Estimates from a network trained on simulations for materials that may not exist

When Ti3SnO8 (space group Cmmm, no. 65) is calculated with ML-PBE0, of the electrons alone, at long wavelengths, the refractive index is 2.3.